Machine-learning estimates for real and hypothetical materials:

ZnGeO2 in I-42d, no. 122, 300 K | ML-r2SCAN meta-GGA | κ_lat without phonon-isotope scattering 5 W/(m K)
Ca5N2Po2 in C2/m, at 300 K | ML-r2SCAN meta-GGA | κ_lat without phonon-isotope scattering 1.9 W/(m K)
BaLu2Te4 in Pnma, no. 62, 300 K | ML-r2SCAN+rVV10 | κ_lat without phonon-isotope scattering 1.9 W/(m K)
AlPS4 in I222, at 300 K | ML-r2SCAN+rVV10 | κ_lat without phonon-isotope scattering 6 W/(m K)
MgZnCdAs2 in I-4, no. 82, 300 K | ML-r2SCAN meta-GGA | κ_lat without phonon-isotope scattering 1.5 W/(m K)
CsNaMgBr2Cl2 in Pmc21, no. 26 | ML-r2SCAN meta-GGA | r2SCAN-BTE orientationally averaged lattice thermal conductivity at 300 K in the isotopically pure limit 0.6 W/(m K)
Ra4Ac2NbAsO12 in C2/m, no. 12, 300 K | ML-r2SCAN meta-GGA | κ_lat without phonon-isotope scattering 1.3 W/(m K)
Cd4TeS3 in Pmn21 | ML-r2SCAN+rVV10 | r2SCAN-BTE orientationally averaged lattice thermal conductivity at 300 K in the isotopically pure limit 4 W/(m K)
Ca3Se2Te in P-4m2, no. 115, 300 K | ML-r2SCAN+rVV10 | κ_lat without phonon-isotope scattering 5 W/(m K)
BaNi2P2O8 in P-4m2, no. 115, 300 K | ML-r2SCAN+U | κ_lat without phonon-isotope scattering 3.2 W/(m K)
NaGaSi7Te12 in P1, no. 1, temperature: 300 | ML-r2SCAN meta-GGA | r2SCAN-BTE orientationally averaged lattice thermal conductivity at 300 K in the isotopically pure limit 0.3 W/(m K)
ScAl5Si9N18 in Cmc21, no. 36 | ML-r2SCAN meta-GGA | r2SCAN-BTE orientationally averaged lattice thermal conductivity at 300 K in the isotopically pure limit 57 W/(m K)
DyP5 in P21/m, at 300 K | ML-r2SCAN meta-GGA | κ_lat without phonon-isotope scattering 8 W/(m K)
LiBaAsO4 in Pnma, no. 62 | ML-r2SCAN meta-GGA | r2SCAN-BTE orientationally averaged lattice thermal conductivity at 300 K in the isotopically pure limit 1.5 W/(m K)
MgBeTe2 in R3m, temperature: 300 | ML-r2SCAN meta-GGA | r2SCAN-BTE orientationally averaged lattice thermal conductivity at 300 K in the isotopically pure limit 20 W/(m K)
CaSn(AlO3)2 in R-3, temperature: 300 | ML-r2SCAN meta-GGA | r2SCAN-BTE orientationally averaged lattice thermal conductivity at 300 K in the isotopically pure limit 12 W/(m K)